Compound & Symmetry & Case & Method & Ionization potential [eV] \\
\hline
Ba2FePaO6 & Fm-3m & (311) surface & ML-r²SCAN & 4.00 \\
ZnTiO3 & Imma & (001) surface & ML-r²SCAN & 6.88 \\
K$_2$LiInF$_6$(110) surface & Fm$\bar{3}$m, #225 & - & ML-r²SCAN & 8.47 \\
Na2CdHfO4 & I-4m2 & (100) surface & ML-r²SCAN & 4.71 \\
Na$_3$GaO$_2$(O$_2$) & P$\bar{1}$, #2 & (101) surface plane & ML-r²SCAN & 4.03 \\
ordered Zn$_{0.5}$Hg$_{0.5}$Se(001) surface & P4$_2$/mmc, #131 & - & ML-r²SCAN & 5.58 \\
Sr$_3$Co$_2$O$_6$(10$\bar{1}$0) surface & R$\bar{3}$c, #167 & - & ML-r²SCAN & 3.47 \\
Ge$_{10}$C$_9$(010) surface & C222, #21 & - & ML-r²SCAN & 5.08 \\
InV3O9 & C2/c & (10-1) surface & ML-r²SCAN & 8.44 \\
Be4HgS5 & C2/m & (11-2) surface & ML-r²SCAN+rVV10 & 6.33 \\
Ca$_3$CBr$_2$(103) surface & Immm, #71 & - & ML-r²SCAN & 3.32 \\
Rb$_2$SrO$_2$(010) surface & Ibam, #72 & - & ML-r²SCAN+rVV10 & 2.26 \\
ordered NaBr$_{0.5}$I$_{0.5}$(10$\bar{1}$4) surface & R$\bar{3}$m, #166 & - & ML-r²SCAN & 6.19 \\
Na$_2$Cd$_2$(SeO$_4$)$_3$(100) surface & P2$_1$3, #198 & - & ML-r²SCAN & 7.32 \\
CaCd$_4$O$_5$(210) surface & I4/m, #87 & - & ML-r²SCAN & 4.82 \\
SrCa$_2$Co$_2$UO$_8$(113) surface & P4/nbm, #125 & - & ML-r²SCAN & 4.08 \\